# Surrogate-model predictions for materials that may not exist

ML-DFT-r2SCAN gives MnFe6Al5 (Cmmm) an unscreened plasma frequency of 2.39 eV.